Estimated by a model fitted to DFT

formula	theory	work of separation (WoS) [J m-2]
Pm-3m PrCd(100) on P4/nmm PaAs2(001)	surrogate r2SCAN+rVV10	2.17